Mg₂Ti₃VS₈ in Cm, no. 8, (010) surface
functional: ML-RPBE
ionization energy: 4.98 eV

KGa₂I₃ in P2₁/m, no. 11, (013) surface
functional: ML-r²SCAN+rVV10
ionization energy: 5.05 eV

LiAgSiS3 in C2221, (011) surface
functional: ML-r²SCAN+rVV10
ionization energy: 5.84 eV

Ag₃Mo₃O₉(SbO₄) in R3̄m, no. 166, (101̄1) surface
functional: ML-r²SCAN
ionization energy: 6.58 eV

CaH2 in I4/mmm, (001) surface
functional: ML-r²SCAN+rVV10
ionization energy: 5.26 eV

CdSAsP in I2₁2₁2₁, no. 24, (102) surface
functional: ML-r²SCAN+rVV10
ionization energy: 5.31 eV

Bi₃SbTe₆ in R3̄m, no. 166, (0001) surface
functional: ML-r²SCAN+rVV10
ionization energy: 5.39 eV

KSI in P2₁/c, no. 14, (100) surface
functional: ML-r²SCAN
ionization energy: 5.64 eV

FeAlO3 in Pnma, (212) surface
functional: ML-r²SCAN+U
ionization energy: 6.64 eV

InGa₇Se₁₁ in P1, no. 1, (1̄11) surface
functional: ML-r²SCAN+rVV10
ionization energy: 5.72 eV

C10H12O4 in P21/c, (211) surface
functional: ML-r²SCAN+rVV10
ionization energy: 5.76 eV

Na₂CdOF₂ in I4/mmm, no. 139, (001) surface
functional: ML-r²SCAN+rVV10
ionization energy: 3.82 eV

CsSb₂Cl₇ in C2/c, no. 15, (12̄0) surface
functional: ML-r²SCAN
ionization energy: 7.12 eV

CuTcO4 in Pnma, (110) surface
functional: ML-r²SCAN+U+rVV10
ionization energy: 6.64 eV

KAl₂SbO₆ in C2/m, no. 12, (710) surface
functional: ML-r²SCAN
ionization energy: 6.05 eV

La₂PdO₄ in P4/ncc, no. 130, (110) surface
functional: ML-r²SCAN
ionization energy: 3.36 eV